Neither calculated nor measured, every value below is a machine-learned model's estimate of what the named method would find. Some random noise has been added.

For a single Be atom replacing Si at the interface of SiGe(001) with an overlayer of La5Si3 (remark: an idealized interface), the best-site segregation energy expected from ML-predicted r2SCAN is -1.7 eV.
The table lists the ML-predicted r2SCAN minimum segregation energy (interface minus semiconductor interior, at the most favourable site) for Be on a host lattice site at the interface between ZrSi2 and Ge(111) (remark: an idealized interface) as -1.0 eV.
Here the binding energy (neutral pair relative to its separate neutral parts, positive if bound) for silicon with Au at an interstitial site sitting right next to Sn at a site normally held by Si is given by ML-predicted HSE06 as about 0.1 eV.
ML-predicted HSE06 predicts the defect-pair binding energy (all species neutral, positive for attraction) for a defect pair in bulk 2H-WS2 with Au at a site normally held by W next to the W vacancy to be 0.35 eV.
When germanium with one S atom in an interstitial position sitting right next to interstitial Li is treated with ML-predicted HSE06, the binding energy (cost of moving the two defects far apart, all species neutral) is 0.9 eV.
Going by ML-predicted r2SCAN, the relaxed work of adhesion for TiN(001)/caesium chloride-type RuSi(110) with 12.1 Mg atoms per square nanometre between film and substrate (remark: not checked against measurements) should be 0.92 J/m2.
Going by ML-predicted r2SCAN, the relaxed separation energy per unit area for the Ni(111)/ZrO2(100) (polar orthorhombic hafnia structure) interface with N at 6.5 atoms per nm² (remark: not checked against measurements) should be 0.61 J/m2.
For the first-neighbour pair formed by a single vanadium interstitial and the Nb_i defect in orthorhombic Si2N2O, we find the ML-predicted HSE06 defect-pair binding energy (all species neutral, positive for attraction) to be 2.2 eV.
Result for a complex of one vacancy and one In and one As on adjoining lattice sites in silicon (remark: all defects neutral), ML-predicted HSE06 level, total cluster binding energy: about 3.79 eV.
For the binding energy (separated minus paired, all defects neutral) of In occupying one Si site and Bi occupying one Ge site side by side in SiGe (F-43m), ML-predicted HSE06 yields about 1.80 eV.
Going by ML-predicted HSE06, the binding energy (separated minus paired, all defects neutral) for the In-on-Hf substitution and a single Se atom replacing O side by side in HfO2 (P21/c) should be 1.7 eV.
Question: For B-ended aluminium diboride-type NbB2(0001) coated with Pb(001), with C impurities at 7.0e14 cm⁻² at the boundary (remark: not checked against measurements), what is the relaxed separation work (lower of the values for leaving the impurity on the film or on the substrate) in ML-predicted r2SCAN? Answer: about 0.3 J/m².
The ML-predicted HSE06 prediction for the pairing energy (isolated neutral defects minus neutral pair, positive if bound) of the 1NN complex of an interstitial Fe atom with interstitial Ru in Si is 0.9 eV.
Evaluating the dopant segregation energy for one Ni atom in an interstitial position at the interface of Si(001) with an overlayer of Er5Si3 (Mn5Si3 type) (remark: an idealized interface) with ML-predicted r2SCAN gives about -1.5 eV.
[ML-predicted HSE06] The association energy (energy released on pairing, with all species neutral) for a complex of Cu on the Ge sublattice and Br occupying one Ge site at nearest-neighbour separation in Ge (Fd-3m) is about 2.4 eV.
The pair dissociation energy (energy needed to split the neutral pair into isolated neutral defects) that ML-predicted HSE06 assigns to P on the Al sublattice with one Si atom in place of a host O atom as its nearest neighbour in θ-Al2O3 is about 2.98 eV.
In the ML-predicted HSE06 description of the complex formed when one B atom in an interstitial position joins a complex of one vacancy and one Te on adjoining lattice sites in Si (Fd-3m) (remark: all defects neutral), the stepwise interstitial binding energy is about 6.1 eV.
